Learned estimates of DFT results for real and hypothetical materials.

We ran ML-r²SCAN on Zn5O4Se (space group I-4) and found that its enthalpy of formation is -1.4 eV per atom.